Properties predicted by machine learning (not simulated directly):

ZrNbCo2B6 (Cmcm) | ML-r²SCAN | bulk elastic modulus 276 GPa
amorphous Fe50La50 oxide | ML-r2SCAN+rVV10 (remark: a learned potential made the glass) | energy of formation -3.0 eV per atom
amorphous Y0.73Zr0.27O1.635 | ML-r2SCAN+rVV10 (remark: a learned potential made the glass) | elastic modulus 120 GPa
HfRh in contact with diamond(110) | ML-r²SCAN | interfacial energy σ 3.3 J m⁻²
SnS2 (P-3m1, No. 164), indium on the tin site (In_Sn) | ML-r2SCAN+rVV10 with HSE06 band edges (remark: further charges may be stable) | trap level E_t − E_v (0/-1) 0.7 eV
Th2TiIn3 (10-14) surface (R-3m, No. 166) | ML-r²SCAN | WF 3.7 eV
amorphous Nb62Ti38 oxide | ML-r2SCAN with HSE06's shift (remark: a learned potential made the glass; this method failed a lab check) | estimated optical band gap (Tauc) 4.1 eV
GaSi2P (I-42d, No. 122) | ML-HSE | estimated E_gap 1.4 eV